Estimated by a model fitted to DFT

crystal; method; work of separation [J/m²]
orthorhombic ZrGeTe₄(010)/tetragonal CuInSe₂(110) stack; ML-predicted r2SCAN+rVV10; 0.3
P42/mnm RuO2(100) on Pnma Cr3C(011); ML-predicted r2SCAN+rVV10; 4.9